{"compound": "Ca2Ge7O16", "space_group": "P-4b2", "system": "N on O's site", "method": "ML-r2SCAN with HSE06 band edges", "remark": "further charges may be stable", "charge-state transition level (0/1-) referenced to the VBM [eV]": 2.6}
{"compound": "Ho2CTe", "space_group": "R-3m", "method": "ML-r2SCAN+rVV10", "bulk modulus B [GPa]": 98}
{"compound": "Sr4Fe3O8Cl2", "space_group": "Pna21", "system": "at 300 K", "method": "ML-r2SCAN+U+rVV10", "κ_L (isotopically pure) [W/m·K]": 1.4}
{"compound": "Ni2CaSc4In3O2", "space_group": "I4/mmm", "method": "ML-DFT (r2SCAN)", "ΔE_f [eV/atom]": -1.4}
{"compound": "1L-SnS contacted by Pb(100)", "method": "ML-r2SCAN+rVV10", "ideal work of separation (unrelaxed) [J m⁻²]": 0.4}
{"compound": "GaNb3O9", "space_group": "C2221", "method": "ML-hybrid DFT (HSE06)", "predicted E_g [eV]": 4.3}
{"compound": "(001) BaBePt2O6 surface", "space_group": "C2/m", "method": "ML-DFT (r2SCAN)", "IP [eV]": 2.3}
{"compound": "a-(SnO2)0.74(ZnO)0.2(SiO2)0.06", "method": "ML-r2SCAN with HSE06's shift", "remark": "a learned potential made the glass; this method failed a lab check", "predicted optical band gap (Tauc) [eV]": 2.3}
{"compound": "Ag2BiGeO5", "space_group": "Pbca", "method": "ML-r2SCAN+rVV10", "ΔE_f [eV/atom]": -1.0}
{"compound": "BaW4Al2B4", "space_group": "C2/m", "method": "ML-DFT (r2SCAN)", "ΔE_f [eV/atom]": -0.2}
{"compound": "1L-BiOI contacted by NiSi2(111)", "method": "ML-r2SCAN+rVV10 with HSE06 band edges", "remark": "this method failed a lab check", "electron injection barrier [eV]": -0.2}
{"compound": "Al", "system": "dilute Cu impurity", "method": "ML-DFT (r2SCAN)", "solution enthalpy referenced to the pure solute element [eV]": -0.1}
{"compound": "Ag2InAlTe4", "space_group": "I-4", "system": "Mn on In's site", "method": "ML-DD-RSH-CAM", "remark": "further charges may be stable", "charge-state transition level (1+/0) referenced to the VBM [eV]": 0.0}
{"compound": "NaBiS2", "space_group": "Fd-3m", "system": "paired Na-on-Bi and Bi-on-Na antisites, charge: 0", "method": "ML-r2SCAN+rVV10", "formation energy of a pair of neighbouring anti-site defects [eV]": 0.6}
{"compound": "a-Si0.49Ta0.27Al0.24O1.868N0.098", "method": "ML-DFT (r2SCAN)", "remark": "a learned potential made the glass", "ΔE_form [eV/atom]": -2.8}
{"compound": "a-Si0.56Mg0.44O0.453N0.738", "method": "ML-r2SCAN+rVV10", "remark": "a learned potential made the glass", "mass density (ρ) [g/cm3]": 2.9}